formula & space group & case & theory & remark & result \\
\hline
Hf$_{3}$Ba$_{4}$O$_{10}$(100) slab & I4/mmm & from the bulk band edges & ML-DFT (r2SCAN) & - & ionization potential 4.7 eV \\
dicopper sulfate & I4$_{1}$/amd & - & ML-r²SCAN+U and HSE06 & - & ion-clamped dielectric constant 3.2 \\
CaPb3Te4 & R-3m & - & ML-DFT (r2SCAN) & - & m$_{h}$* 0.29 m_0 \\
melt-quenched amorphous SiAlCaO$_{x}$N$_{y}$ (Si:Al:Ca = 62:19:19, O:N = 41:59) & - & - & ML-DFT (r2SCAN) & a learned potential made the glass & total dielectric constant (electronic + ionic) 9 \\
cadmium selenate & F$\bar{4}$3m & 300 K & ML-DFT (r2SCAN) & - & lattice thermal conductivity without isotope scattering 1.3 W/mK \\
cubic KCl(100)/tetragonal CaHCl(001) heterojunction & - & - & ML-r²SCAN+rVV10 with HSE06 band edges & - & valence band offset (KCl relative to CaHCl) -0.5 eV \\
film of Mg$_{3}$Bi on a-SiO$_{2}$ & - & - & ML-DFT (r2SCAN) & a learned potential made the glass & unrelaxed work of adhesion 0.8 J m⁻² \\
W$_{4}$H$_{3}$(100) slab & I$\bar{4}$3d & - & ML-DFT (r2SCAN) & - & surface energy γ 1.9 J m⁻² \\
LaGaO$_{3}$/SrSnO$_{3}$ heterostructure, coherently strained to (001)-oriented PrScO$_{3}$ & - & - & an ML model of a dielectric-dependent hybrid + SOC & this method failed a lab check & conduction band offset (SrSnO$_{3}$ relative to LaGaO$_{3}$) -1.7 eV \\
Sb(0001)–ThO$_{2}$(110) interface & - & - & ML-r²SCAN+rVV10 with HSE06 band edges & - & φ$_{Bn}$ 4.6 eV \\
Y & Pm-3n & dilute Ag solute & ML-DFT (r2SCAN) & - & impurity solution energy relative to its pure element -0.3 eV \\
melt-quenched amorphous As$_{6}$Se$_{45}$Si$_{49}$ & - & - & ML-r²SCAN with HSE06's shift & a learned potential made the glass; this method failed a lab check & estimated E$_{Tauc}$ 1.9 eV \\
Mg3Pd5Be & P-62m & (10-10) surface & ML-DFT (r2SCAN) & - & electron work function 4.1 eV \\
sodium hexafluoroplumbate(IV) & P$\bar{3}$1m & F on the Na site, in the growth environment that most promotes this defect & ML-r²SCAN with HSE06 band edges & further charges may be stable & formation energy with the Fermi level at midgap 2.2 eV \\
C$_{11}$H$_{13}$W$_{3}$O$_{3}$ & P2$_{1}$ & - & ML-r²SCAN+rVV10 & - & electron effective mass 7 m_0 \\
RuB2 on AlAs(110) & - & - & ML-r²SCAN with HSE06 band edges & this method failed a lab check & φ$_{Bn}$ 0.7 eV \\
Mg$_{3}$Te$_{2}$Se & Cc & N replacing Te & ML-r²SCAN+rVV10 with HSE06 band edges & further charges may be stable & (−/0) charge transition level above the VBM 0.5 eV \\
SnSi$_{3}$O$_{8}$ & Immm & O self-interstitial, in the growth environment that most promotes this defect & ML-r²SCAN with HSE06 band edges & further charges may be stable & formation energy with the Fermi level at midgap 4.5 eV \\
melt-quenched amorphous SiAlYO$_{x}$N$_{y}$ (Si:Al:Y = 62:25:13, O:N = 95:5) & - & - & ML-DFT (r2SCAN) & a learned potential made the glass & estimated bandgap with tail states 4.2 eV \\
Cr(110)–BaWO$_{4}$(001) interface & - & - & ML-r²SCAN+rVV10 with HSE06 band edges & - & φ$_{Bn}$ 1.5 eV \\
AlAs$_{1-x}$P$_{x}$ (x = 0.875)/GaAs$_{1-x}$P$_{x}$ (x = 0.1875) heterostructure, coherently strained to (001)-oriented GaAs & - & - & ML-HSE06 + SOC & this method failed a lab check & valence band offset (AlAs$_{0.125}$P$_{0.875}$ relative to GaAs$_{0.8125}$P$_{0.1875}$) -0.8 eV \\
melt-quenched amorphous As$_{47}$P$_{43}$Se$_{10}$ & - & - & ML-r²SCAN+rVV10 & a learned potential made the glass & dens. 3.9 g/cc \\
1L-ZrS$_{2}$/NbS$_{2}$ interface & - & - & ML-r²SCAN+rVV10 with HSE06 band edges & this method failed a lab check & φ$_{Bn}$ 1.1 eV \\
BaCaNb2Co2O10 & P1 & - & ML-r²SCAN+U & without LO-TO splitting & highest Γ-point phonon frequency 843 cm⁻¹ \\